Approximate values from a learned model (not calculations):

triclinic Pr4Mg3Ni2P4O23 [P-1, no. 2] was studied in ML-DFT (r2SCAN) (remark: 4f levels left out), where its pressure coefficient of the band gap dE_g/dP equals 21 meV/GPa. CaZn(PO4)F [C2/c] was studied in ML-DFT (r2SCAN), where its pressure coefficient of the band gap dE_g/dP equals 52 meV/GPa. Within ML-r2SCAN+U, orthorhombic Mo8S21 (molybdenum sulfide) [Pbcm, no. 57] is found to have a pressure coefficient of the band gap dE_g/dP of -71 meV/GPa. triclinic Cs8Ta4GeS24 [P-1, no. 2] was studied in ML-r2SCAN+rVV10, where its pressure coefficient of the band gap dE_g/dP equals -37 meV/GPa. Within ML-r2SCAN+U, Mn4B2C6O25 [P-3] is found to have a pressure coefficient of the band gap dE_g/dP of 44 meV/GPa. Within ML-r2SCAN+rVV10, orthorhombic Mn2SnSeS2 [Imm2, no. 44] is found to have a pressure coefficient of the band gap dE_g/dP of -80 meV/GPa. Within ML-r2SCAN+U, tetragonal Mn2CrF6 (manganese chromium fluoride) [P4_2/mnm, no. 136] is found to have a pressure coefficient of the band gap dE_g/dP of -14 meV/GPa. monoclinic Mn6Ni10Cl9O8F16 [C2/c, no. 15] was studied in ML-r2SCAN+U, where its pressure coefficient of the band gap dE_g/dP equals 1 meV/GPa. Within ML-DFT (r2SCAN), cubic perovskite CsZnF3 is found to have a pressure coefficient of the band gap dE_g/dP of 58 meV/GPa. Ba5(PO4)3Cl [P63/m] was studied in ML-DFT (r2SCAN), where its pressure coefficient of the band gap dE_g/dP equals 58 meV/GPa. Within ML-DFT (r2SCAN), triclinic NaV3Ge4B6O21 [P1, no. 1] is found to have a pressure coefficient of the band gap dE_g/dP of -3 meV/GPa. Within ML-DFT (r2SCAN), orthorhombic BiZn2O2(AsO4) [Pnma, no. 62] is found to have a pressure coefficient of the band gap dE_g/dP of 2 meV/GPa. Within ML-DFT (r2SCAN), LaMoBS6 [P21/c] is found to have a pressure coefficient of the band gap dE_g/dP of -48 meV/GPa. Within ML-DFT (r2SCAN), Ag2BaO2 [Immm] is found to have a pressure coefficient of the band gap dE_g/dP of 6 meV/GPa. Within ML-DFT (r2SCAN), rhombohedral ZnAlAsSe [R3m, no. 160] is found to have a pressure coefficient of the band gap dE_g/dP of 75 meV/GPa. monoclinic YSb7Te12 [C2/m, no. 12] was studied in ML-r2SCAN+rVV10, where its pressure coefficient of the band gap dE_g/dP equals -117 meV/GPa. Within ML-DFT (r2SCAN), triclinic La3FeInTe7 (lanthanum iron indium telluride) [P1, no. 1] is found to have a pressure coefficient of the band gap dE_g/dP of -22 meV/GPa. tetragonal BaSrBiInO6 [P4_2/nnm, no. 134] was studied in ML-DFT (r2SCAN), where its pressure coefficient of the band gap dE_g/dP equals 53 meV/GPa. Sr4SbPO [I4mm] was studied in ML-r2SCAN+rVV10, where its pressure coefficient of the band gap dE_g/dP equals -29 meV/GPa. Within ML-DFT (r2SCAN), monoclinic Nb2O5 (niobium oxide) [Cm, no. 8] is found to have a pressure coefficient of the band gap dE_g/dP of 8 meV/GPa. monoclinic In3GaAg4Se8 (indium gallium silver selenide) [P2_1/c, no. 14] was studied in ML-r2SCAN+rVV10, where its pressure coefficient of the band gap dE_g/dP equals 17 meV/GPa. Within ML-DFT (r2SCAN), triclinic LaCrN3 (lanthanum chromium nitride) [P-1, no. 2] is found to have a pressure coefficient of the band gap dE_g/dP of -3 meV/GPa. triclinic Y2ZnAs2Se3O4 [P1, no. 1] was studied in ML-DFT (r2SCAN), where its pressure coefficient of the band gap dE_g/dP equals -37 meV/GPa. Within ML-r2SCAN+rVV10, rhombohedral InSnSe (indium tin selenide) [R-3, no. 148] is found to have a pressure coefficient of the band gap dE_g/dP of 14 meV/GPa.